Estimates for ideal, clean interfaces

Pm-3n Nb3Pt(110) on Pm-3m SrTl(110) by ML-estimated r2SCAN+rVV10 -> work of separation 2.49 J/m²
hexagonal LaCu2(0001) on cubic Na2Se(111) by ML-estimated r2SCAN+rVV10 (remark: this method failed a lab check: work of separation) -> work of separation 0.58 J/m²